Machine-learning estimates, not calculations

Calculations on the complex formed by Se substituting for C and a C vacancy defect (SeC–VC) in 4H-silicon carbide in P6$_3$mc with ML-estimated DFT-HSE06 (remark: shallow levels aren't counted) yield a transition level below conduction band (+4/+3) of 2.62 eV. Calculations on the complex formed by B substituting for Hf and Na substituting for Hf (BHf–NaHf) in monoclinic hafnia with surrogate DFT-HSE06 (remark: shallow levels aren't counted) yield a transition level below conduction band (+1/0) of 5.07 eV.